formula, symmetry, case, theory, remark, result
"junction between In0.25Al0.125Ga0.625As and GaP, coherently strained to (001)-oriented GaP", -, -, ML-HSE06 + spin-orbit coupling, this method failed a lab check, E_c(GaP) - E_c(In0.25Al0.125Ga0.625As) 0.28 eV
MgSe, F-43m, "Mg and Se on each other's sites, charge: 0", ML-r2SCAN meta-GGA, -, swap energy ΔE_swap for two nearby atoms 8.48 eV